Values estimated by a neural network for materials that may not exist (not simulated directly).

formula; space group; case; theory; result
trihafnium tetranitride(001); #71; -; an ML model of the study of adsorption in HSE06+D4 (starting from r²SCAN's structures); O adsorption energy (HSE06+D4) 1.31 eV
Ga2 Mn1 Ni1(110); #216; -; ML-r²SCAN; r²SCAN ΔE_ads(O) -0.26 eV
Ir6MnAl5; Immm; (103) surface; ML-r²SCAN; r²SCAN ΔE_ads(H) -0.86 eV
Fe10 Pu1 Si10 Zr6(001); #139; -; ML-RPBE; E_ads(O) from RPBE -1.70 eV
Ga3 Ge1 Rh1 Y1(110); #139; -; ML-r²SCAN; r²SCAN ΔE_ads(O) -1.16 eV
Al2 Ca2 P3 Pd2(114); #119; -; ML-r²SCAN; r²SCAN ΔE_ads(C) 3.28 eV
Al4 Fe3(001); #139; -; ML-r²SCAN; E_ads of OOH (r2SCAN) 2.29 eV
P2 S1 Si2 Te1 Ti1(001); #62; -; ML-r²SCAN; E_ads of H₂O (r2SCAN) -0.19 eV